Surrogate-model predictions

sapphire (Al2O3), Cl–Cu complex (Cl_i–Cu_i)
functional: ML-estimated HSE06
remark: shallow levels aren't counted
transition level ε(0/2-) measured from the VBM: 7.47 eV

wurtzite GaN (P63mc), Ag–Sn complex (Ag_Ga–Sn_Ga)
functional: estimated HSE06
binding energy Eb (Ag_Ga^{×} + Sn_Ga^{•} ⇌ (Ag_Ga–Sn_Ga)^{•}, energy cost of separating the pair): 0.12 eV

baddeleyite (ZrO2), Ba–S complex (Ba_Zr–S_O)
functional: surrogate HSE06
binding energy Eb (Fermi level at the host's own trapped hole's level, energy cost of separating the pair): 0.95 eV

bixbyite In2O3 (Ia-3), C on In's site next to Ti on In's site
functional: estimated HSE06
remark: shallow levels aren't counted
transition level ε(3+/2+) measured from the VBM: 0.22 eV

w-AlN, C–Be complex (C_Al–Be_i)
functional: ML-HSE06
remark: shallow levels aren't counted
transition level ε(0/-) measured down from the CBM: 1.46 eV

Si-I, Au–Au complex (Au_Si–Au_Si)
functional: ML-predicted HSE06
remark: shallow levels aren't counted
transition level ε(-/2-) measured from the VBM: 0.98 eV

BN (F-43m), Ru migration by the interstitial mechanism, zinc-blende, charge +2
functional: ML-predicted HSE06
migration barrier: 3.19 eV

α-SnO (P4/nmm), Al on Sn's site next to Ta on Sn's site
functional: estimated HSE06
remark: shallow levels aren't counted
transition level ε(2+/+) measured from the VBM: 0.05 eV

β-Si3N4 (P63/m), interstitial C next to interstitial Mn
functional: surrogate HSE06
binding energy Eb (C_i^{×} + Mn_i^{•} ⇌ (C_i–Mn_i)^{•}, energy cost of separating the pair): 2.22 eV

tetragonal SrTiO3 (I4/mcm), Li on Ti's site next to interstitial Cu
functional: ML-HSE06
binding energy Eb (Li_Ti′ + Cu_i^{••} ⇌ (Li_Ti–Cu_i)^{•}, energy cost of separating the pair): 0.71 eV

monoclinic HfO2 (P21/c), Al on Hf's site next to interstitial K
functional: ML-HSE06
remark: shallow levels aren't counted
transition level ε(+/0) measured from the VBM: 0.62 eV

beta-Ga2O3 (C2/m), Mo–P complex (Mo_Ga–P_Ga)
functional: surrogate HSE06
binding energy Eb (Fermi level at the conduction band minimum, energy cost of separating the pair): 0.24 eV

zinc-blende GaAs (F-43m), O on As's site next to W on Ga's site
functional: ML-HSE06
binding energy Eb (Fermi level at the conduction band minimum, energy cost of separating the pair): 0.98 eV

Ge-I, Ga–Zn complex (Ga_Ge–Zn_Ge)
functional: surrogate HSE06
binding energy Eb (Fermi level at the conduction band minimum, energy cost of separating the pair): -0.88 eV

2H-WS2, Nb–Si complex (Nb_W–Si_S)
functional: ML-predicted HSE06
binding energy Eb (Nb_W′ + Si_S^{×} + h⁺ ⇌ (Nb_W–Si_S)^{×}, energy cost of separating the pair): 0.2 eV

3C-SiC, diffusion of the N_C-V_C complex, q = +3
functional: ML-predicted HSE06
migration barrier: 4.77 eV

ZnGaInO4 (P2/m), Ca–Zn complex (Ca_Ga–Zn_Ga), an ordered alloy
functional: ML-estimated HSE06
remark: shallow levels aren't counted
transition level ε(+/0) measured from the VBM: 0.23 eV

zinc-blende SiGe, Ga–Pd complex (Ga_Si–Pd_Ge), an ordered alloy
functional: surrogate HSE06
binding energy Eb (neutral defects, energy cost of separating the pair): 0.75 eV

HfZrO4 (Pc), Ta migration by the interstitial mechanism, ordered ferroelectric, charge +3
functional: ML-estimated HSE06
migration barrier: 2.35 eV

rutile SnO2 (P42/mnm), Ga–Sc complex (Ga_Sn–Sc_Sn)
functional: surrogate HSE06
remark: shallow levels aren't counted
transition level ε(-/2-) measured from the VBM: 1.56 eV

diamond-cubic C, vanadium hopping between interstitial positions, q = +3
functional: surrogate r²SCAN
migration barrier: 2.31 eV

tetragonal GeO2, Cd–Mg complex (Cd_Ge–Mg_Ge)
functional: ML-estimated HSE06
binding energy Eb (Fermi level at the conduction band minimum, energy cost of separating the pair): -1.64 eV

α-quartz SiO2, Cu hopping between interstitial positions, q = +2
functional: ML-r²SCAN
migration barrier: 0.12 eV

α-BeO, vacancy–N complex (V_Be–N_i)
functional: ML-estimated HSE06
binding energy Eb (Fermi level at the valence band maximum, energy cost of separating the pair): 2.78 eV